Machine-learning estimates, not calculations

formula  method  remark  W_sep [J m-2]
Ca (111) (Fm-3m)/LaB6 (111) (Pm-3m) interface  ML-estimated r2SCAN+rVV10  -  1.61
Pm-3m SrMg(100) on P213 ZrOS(100)  ML-estimated r2SCAN+rVV10  this method failed a lab check: work of separation  2.06
CaCd2P2 (10-11) (P-3m1)/SiO2 (100) (P4_12_12) interface  ML-estimated r2SCAN+rVV10  -  1.84
BN (0001) (P6_3/mmc)/SrS (100) (Fm-3m) interface  ML-estimated r2SCAN+rVV10  -  0.34
NbPd3 (101) (I4/mmm)/Cr2AlC (0001) (P6_3/mmc) interface  ML-estimated r2SCAN+rVV10  -  4.78
P6/mmm HfB2(0001) on P6/mmm NbAu2(10-11)  ML-estimated r2SCAN+rVV10  -  4.64
Ir (100) (Fm-3m)/Ho (0001) (P6_3/mmc) interface  ML-estimated r2SCAN+rVV10  -  5.36
Pnma LaLuO3(100) on Pca21 ZrO2(110)  ML-estimated r2SCAN+rVV10  -  1.88
Pnma TiSi(110) on Fm-3m Pt(111)  ML-estimated r2SCAN+rVV10  -  4.33
Mg (0001) (P6_3/mmc)/Li (100) (Im-3m) interface  ML-estimated r2SCAN+rVV10  -  1.02
Ti5Si3 (10-11) (P6_3/mcm)/Ba4As2O (110) (I4/mmm) interface  ML-estimated r2SCAN+rVV10  this method failed a lab check: work of separation  1.59
film of Cu3Au (111) on NbC (110)  ML-estimated r2SCAN+rVV10  this method has passed no lab check, and failed one on pairs that react  3.34